Surrogate-model predictions for materials that may not exist:

formula & method & remark & wetting angle [°] \\
\hline
film of rhodium (001) on dititanium nitride (111) & ML-r²SCAN+rVV10 & this method failed a lab check & 57 \\
film of bismuth (0001) on Al-terminated vanadium aluminum carbide (0001) & ML-r²SCAN+rVV10 & this method failed a lab check & 0 \\
film of thallium (0001) on Zr-terminated calcium zirconate (010) & ML-r²SCAN+rVV10 & this method failed a lab check & 73 \\
film of beryllium (0001) on TaN-terminated ε-TaN-structured tantalum nitride (0001) & ML-r²SCAN+rVV10 & this method failed a lab check & 79 \\
film of osmium (0001) on Ta-terminated tungsten carbide-structured tantalum nitride (10−11) & ML-r²SCAN+rVV10 & this method failed a lab check & 66 \\
film of tungsten (110) on diamond-structured carbon (001) & ML-r²SCAN+rVV10 & this method failed a lab check & 80 \\
Rh(111) on TiB(101) (FeB structure) & ML-r²SCAN+rVV10 & this method failed a lab check & 30 \\
film of thallium (0001) on rutile-structured germanium dioxide (110) & ML-r²SCAN+rVV10 & this method failed a lab check & 23 \\